{"compound": "MgNb2O6", "space_group": "P42/mnm", "system": "Mg and Nb on each other's sites, charge: 0", "method": "ML-r²SCAN", "formation energy of a close antisite pair [eV]": 0.5}
{"compound": "rhombohedral Mg₃V₂O₈", "space_group": "R3̄m", "system": "substitutional fluorine impurity at the oxygen site (F(O))", "method": "ML-r²SCAN with HSE06 band edges", "remark": "further charges may be stable", "(0/+) CTL above the VBM [eV]": 2.9}
{"compound": "rhombohedral CaY₂Th₂Se₈(0001)", "space_group": "R3̄m", "method": "ML-r²SCAN+rVV10", "E_surf [J/m^2]": 0.2}
{"compound": "monolayer MoTe2 on PtTe2", "method": "ML-r²SCAN+rVV10 with HSE06 band edges", "remark": "this method failed a lab check", "n-type Schottky barrier height [eV]": 0.6}
{"compound": "tetragonal YMg₂RuF₁₀", "space_group": "P4₂/mnm", "method": "ML-r²SCAN and HSE06", "optical permittivity ε_opt": 2.2}
{"compound": "BiOI monolayer/Mg(0001)", "method": "ML-r²SCAN+rVV10 with HSE06 band edges", "remark": "this method failed a lab check", "n-type Schottky barrier height [eV]": -0.6}
{"compound": "tetragonal Mo₂Rh₂MnBi", "space_group": "I4̄2d", "method": "ML-r²SCAN", "formation energy [eV per atom]": 0.0}
{"compound": "cubic Li₆TaAg₃Se₄S₃(100)", "space_group": "P4̄3m", "method": "ML-r²SCAN+rVV10", "E_vac − E_VBM [eV]": 4.4}
{"compound": "monoclinic BaSr₅SnSe₅S₂", "space_group": "P2₁", "method": "ML-r²SCAN and r²SCAN+rVV10", "optical permittivity ε_opt": 5.4}
{"compound": "tetragonal Mg₂TaGa₃Co₂", "space_group": "P4/mbm", "method": "ML-r²SCAN", "plasma energy ħω_p [eV]": 2.5}
{"compound": "orthorhombic Ba₂SiSe₄", "space_group": "Ama2", "system": "substitutional nitrogen impurity at the selenium site (N(Se)), in the growth that favours it most", "method": "ML-r²SCAN+rVV10 with HSE06 band edges", "remark": "further charges may be stable", "formation energy with the Fermi level at midgap [eV]": 2.4}
{"compound": "PmRhO3", "space_group": "Pnma", "system": "(100) surface, from the bulk band edges", "method": "ML-HSE06", "remark": "4f levels left out", "E_vac − E_VBM [eV]": 5.6}
{"compound": "hexagonal Zr₂TiSnB₄", "space_group": "P6̄m2", "method": "ML-r²SCAN", "room-temperature resistivity [micro-ohm cm]": 14}
{"compound": "amorphous Si41Ge16Se28S15", "method": "ML-r²SCAN+D3", "remark": "a learned potential made the glass", "predicted electronic gap not counting tail states [eV]": 1.7}
{"compound": "a-Hf₀.₅₂Sc₀.₂₄Si₀.₁₇Al₀.₀₇O₁.₃N₀.₃₇", "method": "ML-r²SCAN+rVV10", "remark": "a learned potential made the glass", "modulus of elasticity [GPa]": 143}
{"compound": "tetragonal SrCo₂As₂", "space_group": "I4/mmm", "method": "ML-r²SCAN", "elastic shear modulus [GPa]": 42}